Estimates from a network trained on simulations for known or invented materials:

crystal  theory  remark  electron barrier [eV]
D03 LaMg3 (100)/cubic GaN (100), coincidence cell 2  ML-r2SCAN+rVV10 with HSE06 band edges  this method failed a lab check  0.70
hexagonal AlB2 (10-12)/cubic CdSe (110)  ML-r2SCAN+rVV10 with HSE06 band edges  this method failed a lab check  -0.19